* As2 Cs1 Ga1 Li1 Rb1 (C2/m, #12): ML-HSE06+D3 predicted band gap 1.54 eV
* amorphous 37.4Al2O3–36.5Y2O3–26.1SiO2 (mol%): an ML model of a learned potential density 3.90 g/cm³
* Ni8 Sc3 Y1 (P3m1, #156): ML-DFT-r2SCAN formation energy -0.43 eV per atom
* amorphous Ge0.9Y0.1O1.567N0.255: ML-DFT-r2SCAN (remark: a learned potential made the glass) predicted gap with tail states 2.97 eV
* C18H30N4S2 (P-1): ML-r2SCAN+rVV10 hole mass 7.7 m_e
* copper antimony disulfide (Pnma, #62): ML-HSE06+D3 predicted band gap 1.61 eV
* magnesium hexafluorozirconate (I4/mmm, #139): ML-r2SCAN+U predicted band gap 7.08 eV
* 1L ZrS3/Re (10-10): ML-r2SCAN+rVV10 with HSE06 band edges (remark: this method failed a lab check) electron barrier 0.12 eV
* amorphous SiO2/HfO2 stack with an oxide layer whose cations are 75% germanium and 25% promethium: ML-DFT-r2SCAN (remark: a learned potential made the glass; this method failed a lab check; the HfO2 is largely crystalline) threshold shift -0.183 V
* In2 Mg2 Se5 (R3m, #160): ML-r2SCAN+U shear modulus 15.5 GPa
* Ta2FeGa (Ama2): ML-DFT-r2SCAN formation energy -0.14 eV per atom
* amorphous Si53B47 oxynitride with 15% N: ML-r2SCAN+rVV10 (remark: a learned potential made the glass) density 2.12 g/cm³
* β-AlGaO3/β-Ga2O3 on β-In0.25Ga1.75O3(010): an ML model of a dielectric-dependent hybrid+SOC (remark: this method failed a lab check) hole barrier from the first layer into the second -0.01 eV
* Pb (001) on top of YAlO3 (010): ML-r2SCAN+rVV10 with HSE06 band edges electron barrier 3.74 eV
* Ga (010) on top of Ni2Si (210): ML-r2SCAN+rVV10 (remark: this method failed a lab check) work of separation 2.62 J/m²
* Cd1 S1 Se2 Zn2 (Cmc2_1, #36): ML-r2SCAN+rVV10 mean lattice thermal conductivity with one isotope of each element at 300 K by the Boltzmann equation in r2SCAN 7.7 W/(m K)